We used a machine-learned model to estimate what the named method would give for every value below; these are not calculations or measurements. Some random noise has been added.

Q: What is the estimated r2SCAN+rVV10 separation energy per unit area (after relaxation, impurity kept on the side that minimizes the energy) for the Bi(0001)/HfO2(110) (polar orthorhombic hafnia structure) interface with 5.5 atoms/nm² of Si (remark: this method failed a lab check: a work of adhesion's change between two substrates)? A: about 0.8 J/m2.
In estimated r2SCAN+rVV10, the interfacial work of separation associated with Pt(001) on SrMoO4(112) (scheelite structure) with S at 7.4 atoms per nm² trapped beneath the film (remark: this method failed a lab check: a work of adhesion's change between two substrates) is 0.5 J/m².
Estimated HSE06 predicts the pair binding energy (neutral charge states, negative if unbound) for the first-neighbour pair formed by a single Sc adatom and the Ru-on-W substitution in monolayer WS2 to be 2.75 eV.
We report the estimated r2SCAN+rVV10 relaxed work of separation (impurity left on the energetically preferred surface) for the Ag(111)/B-ended HfB2(0001) (aluminium diboride structure) interface with C at an areal density of 6.7 nm^-2 (remark: this method has passed no lab check, and failed one on pairs that react) as 1.8 J/m2.
At the estimated HSE06 level, the pairing energy (isolated neutral defects minus neutral pair, positive if bound) for a complex of the Sn_Al substitutional defect and the Cl_O substitutional defect at nearest-neighbour separation in α-Al2O3 is 0.13 eV.
When an interstitial Cr atom and an extra Ta atom between lattice sites side by side in SiGe, ordered as zinc blende (the real alloy is random) is treated with estimated HSE06, the neutral-pair binding energy (positive when the pair is more stable than its separate neutral parts) is about 0.4 eV.
In estimated r2SCAN+rVV10, the work of separation associated with the interface between Ir(111) and TiO2(101) (rutile structure) containing H at an areal density of 13.0 nm^-2 (remark: this method failed a lab check: a work of adhesion's change between two substrates) is about 0.4 J/m².
Going by estimated HSE06, the defect binding energy (pair and separate parts all uncharged, positive means bound) for one H atom in an interstitial position and interstitial Mn on neighbouring sites in SiGe (F-43m) should be 1.4 eV.
Modelling the Os(0001)/Ta2C(01-12) (anti-CdI2 structure) stack with 3.3 atoms of Cl per square nanometre between the layers (remark: not checked against measurements) with estimated r2SCAN, one finds that the relaxed work of separation (cost per unit area of detaching the film, with the impurity on the more favourable face) is 2.06 J/m2.
